Estimates, from a fitted model

Columns: ML-estimated highest phonon frequency [THz]; ML-estimated bulk modulus [GPa]; ML-estimated Debye temperature Θ_D [K]
Fe3Mo4O16F: 29.5, 78, 387
In1.86Ga0.14O3: 20.0, 180, 428
Ca2CrPO6: 30.5, 146, 629
Zn0.92Cd0.08PS3: 17.4, 34.7, 254
Tl4SnSe2S8: 11.7, 22.5, 160
YVCdS5: 13.2, 56, 275
CsSr2IO6: 21.8, 79, 312
Mg2As1.15P0.85O7: 35.7, 109, 588